Surrogate-model predictions

compound  theory  remark  work of separation [J m-2]
Fdd2 Ag2O3(010) on P4/nmm WO3(001)  ML-r2SCAN+rVV10  -  0.66
cubic cobalt(II,III) oxide (100) on top of cubic sodium bromide (100)  ML-r2SCAN+rVV10  -  0.93
cubic HoMg(100) on top of cubic praseodymium dihydride (111)  ML-r2SCAN+rVV10  -  1.55
cubic ScRh₃(111) on top of orthorhombic indium vanadate (010)  ML-r2SCAN+rVV10  this method failed a lab check: work of separation  2.06
orthorhombic Ru₂Si(001) on top of orthorhombic Pd₇Se₄(110)  ML-r2SCAN+rVV10  -  3.04
cubic lithium(100) on top of orthorhombic zirconium digermanide (021)  ML-r2SCAN+rVV10  -  1.79
monoclinic CuAl(112̄) on top of hexagonal indium nitride (112̄0)  ML-r2SCAN+rVV10  this method failed a lab check: work of separation  2.31
cubic FeNi₃(111) on top of trigonal tin diselenide (0001)  ML-r2SCAN+rVV10  this method failed a lab check: work of separation  2.3
P6/mmm TaB2(10-11) on Cmc21 MoP2(111)  ML-r2SCAN+rVV10  -  2.16
cubic LaZn(111) on top of hexagonal Ti₂AlC(0001)  ML-r2SCAN+rVV10  -  2.94
hexagonal zinc(0001) on top of monoclinic barium bismuthate (101̄)  ML-r2SCAN+rVV10  this method failed a lab check: work of separation  1.57
trigonal ThCu₂P₂(0001) on top of orthorhombic Ag₂BaSnS₄(010)  ML-r2SCAN+rVV10  -  0.6
Pm-3m ErMg(100) on Pm-3m NiAl(110)  ML-r2SCAN+rVV10  -  2.79
orthorhombic ScAlN₂(110) [wurtzite (10-10)] on top of rhombohedral RbNdS₂(101̄1)  ML-r2SCAN+rVV10  -  0.76
hexagonal magnesium(0001) on top of tetragonal PaAs₂(001)  ML-r2SCAN+rVV10  -  1.32
tetragonal titanium trialuminide (001) on top of orthorhombic dimolybdenum carbide (111)  ML-r2SCAN+rVV10  -  3.87
cubic LaZn(110) on top of tetragonal SrAu₂O₄(112)  ML-r2SCAN+rVV10  this method failed a lab check: work of separation  5.06
cubic Co₂FeAl(111) on top of tetragonal Rb₂HgO₂(001)  ML-r2SCAN+rVV10  this method failed a lab check: work of separation  0.24
hexagonal vanadium diboride (101̄2) on top of cubic aluminum(111)  ML-r2SCAN+rVV10  -  3.15
hexagonal YGa₂(0001) on top of cubic TbHg(110)  ML-r2SCAN+rVV10  -  2.23
cubic holmium arsenide (100) on top of tetragonal zirconia(001)  ML-r2SCAN+rVV10  this method failed a lab check: work of separation  0.95
silicon carbide (100) (F4̄3m) on top of tetragonal CsAgO(110)  ML-r2SCAN+rVV10  -  0.86
trigonal barium zincate (011̄2) on top of cubic calcium selenide (100)  ML-r2SCAN+rVV10  -  1.24
R-3m PdCoO2(0001) on R-3m RbTmO2(10-14)  ML-r2SCAN+rVV10  this method failed a lab check: work of separation  1.6
tetragonal Hf₃Si₂(100) on top of cubic neodymium antimonide (100)  ML-r2SCAN+rVV10  -  1.89
cubic HoTl(111) on top of cubic ceria(110)  ML-r2SCAN+rVV10  this method failed a lab check: work of separation  2.26
hexagonal zirconium diboride (0001) on top of trigonal platinum diselenide (0001)  ML-r2SCAN+rVV10  -  2.53
P63/mcm Ti5Si3(10-11) on Pnma SnS(100)  ML-r2SCAN+rVV10  this method failed a lab check: work of separation  2.17
hexagonal Nb₃S₄(101̄0) on top of cubic V₃Sb(110)  ML-r2SCAN+rVV10  -  3.42
P63/mmc Ru(10-10) on Fm-3m InTe(110)  ML-r2SCAN+rVV10  -  2.61
rhodium(111) bonded to carbon(111) (diamond type)  ML-r2SCAN+rVV10  this method failed its lab check  2.71
cubic iron(111) on top of hexagonal YGa₂(112̄0)  ML-r2SCAN+rVV10  -  3.55